Surrogate-model predictions

| formula | symmetry | system | theory | remark | result |
|---|---|---|---|---|---|
| ZrSiO4 | I41/amd | N on O's site next to interstitial Fe | ML-HSE | shallow levels aren't counted | (−1/0) acceptor level above the valence band 4.89 eV |
| HfZrO4 | Pc, no. 7 | Mn interstitial neighboring N incorporated on the O sublattice (Mn_i–N_O), alloy in an ordered configuration | estimated HSE | shallow levels aren't counted | (0/+1) donor level above the valence band 3.15 eV |
| bixbyite Sc2O3 | - | Sc vacancy defect neighboring C incorporated on the O sublattice (VSc–CO) | ML-HSE | shallow levels aren't counted | (−1/0) acceptor level above the valence band 3.81 eV |
| cubic diamond (C) | - | substitutional Te neighboring substitutional Pd (TeC–PdC) | ML-HSE | shallow levels aren't counted | (+1/+2) double donor level above the valence band 0.46 eV |